Q: What does ML-HSE06 give for Br on the Se site in BiInSe$_3$ in R3m, no. 160 (remark: further charges may be stable)?
A: The acceptor level (-/0) above E$_v$ is 1.4 eV.

Q: What does ML-r2SCAN+rVV10 with HSE06 band edges give for CuZn (110)/Sb$_2$Te$_3$ monolayer (remark: this method failed a lab check)?
A: The n-type barrier height is -0.3 eV.

Q: What does ML-r2SCAN give for Sr$_2$TiO$_4$ in Pnma, no. 62?
A: The electronic part of the relative permittivity (ε$_{el}$) is 3.2.

Task: estimate the ML-r2SCAN+rVV10 result for Rb$_2$Hg$_3$Br$_8$ in Cm, no. 8.
Answer: predicted band gap 2.5 eV

Task: estimate the ML-r2SCAN result for Ta$_4$C$_3$ in Pm$\bar{3}$m, no. 221.
Answer: shear modulus μ 172 GPa

Q: What does ML-r2SCAN+rVV10 give for CrOBr in bilayer form (remark: this method failed a lab check)?
A: The work of adhesion (W$_{ad}$) is 0.25 J/m².

Task: estimate the ML-r2SCAN result for amorphous Co54Zr23Si23 (remark: a learned potential made the glass).
Answer: per-atom formation energy -0.3 eV per atom

Task: estimate the ML-r2SCAN result for Mn$_3$CrGaPd$_{16}$Au$_3$ in P$\bar{4}$m2, no. 115.
Answer: ΔE$_f$ -0.3 eV per atom

Task: estimate the ML-r2SCAN and r2SCAN+rVV10 result for Cs$_2$PdSe$_2$ in Immm, no. 71.
Answer: static k value 9

Task: estimate the ML-r2SCAN+D3 result for amorphous Tl11Sb3Te58Se28 (remark: a learned potential made the glass).
Answer: ΔE$_{form}$ 0.0 eV per atom

Q: What does ML-HSE06 give for B on the Ge site in GeS$_2$ in P4$_2$/nmc, no. 137 (remark: further charges may be stable)?
A: The acceptor level (-/0) above E$_v$ is 0.7 eV.

Task: estimate the ML-r2SCAN+D4 result for AgCuAs2S4 in P21/m.
Answer: bulk modulus 42 GPa